Estimated by a model fitted to DFT

Calculations on Ti₂GaN (0001) [P6₃/mmc]/CeO₂ (110) [Fm-3m] with ML-r2SCAN+rVV10 (remark: this method failed a lab check: work of separation) yield a work of separation per unit area of 3.4 J m⁻².

With ML-r2SCAN+rVV10, we obtain for NiAl (110) [Pm-3m]/Ir₄Si₅ (001) [P2₁/m] a work of separation per unit area of 3.1 J m⁻².

With ML-r2SCAN+rVV10, we obtain for LaGa₂ (10-12) [P6/mmm]/SnF₃ (100) [Fm-3m] (remark: this method failed a lab check: work of separation) a work of separation per unit area of 3 J m⁻².

Calculations on Fm-3m NaCl(100) on Fm-3m LiBr(100) with ML-r2SCAN+rVV10 yield a work of separation per unit area of 0.5 J m⁻².

With ML-r2SCAN+rVV10, we obtain for the Na (110)/MgF₂ (101) interface (remark: this method failed a lab check: a work of adhesion's change between two substrates) an interface separation energy of 0.4 J m⁻².

With ML-r2SCAN+rVV10, we obtain for Ir₂Si (001) [Pnma]/Ba₃GeO (010) [Pnma] (remark: this method failed a lab check: work of separation) a work of separation per unit area of 1.7 J m⁻².

With ML-r2SCAN+rVV10, we obtain for TaC (100) [Fm-3m]/Yb (100) [Fm-3m] a work of separation per unit area of 2 J m⁻².

With ML-r2SCAN+rVV10, we obtain for Sc₂C (01-11) [P-3m1]/Ni₃Sn₄ (100) [C2/m] a work of separation per unit area of 3 J m⁻².